Estimated by a model fitted to DFT

Task: estimate the ML-HSE06 result for substitutional Ge on the Al sublattice next to N substituting for O in theta-Al2O3 (remark: shallow levels aren't counted).
Answer: location of ε(+2/+1) above the valence band edge 0.42 eV

Task: estimate the ML-predicted HSE06 result for the Br_O-Ca_Hf complex in ferroelectric orthorhombic HfO2 (remark: shallow levels aren't counted).
Answer: ε(+3/+1) referenced to the valence band edge 0.71 eV